Estimates, from a fitted model

ML-estimated enthalpy of formation ΔH_f [eV/atom]:
HfY: -0.07
AsBrC: 0.54
Ag3InTe3: -0.24
Zn(PSe$_{2}$)$_{2}$: -0.31
BaLiN: -0.57
Ca$_{6}$Fe$_{3}$Mo$_{2}$S$_{3}$O$_{24}$: -2.39
La$_{2}$C$_{2.466}$Si$_{0.1}$: -0.40
Fe3TcCl13: -0.95